LaAl11 (I4_1/amd), neutral V_Al, Al-rich; ML-r2SCAN meta-GGA; formation energy E_f: 0.3 eV
LiBa2Sn (Pnma); ML-r2SCAN meta-GGA; predicted band gap Eg: 0.0 eV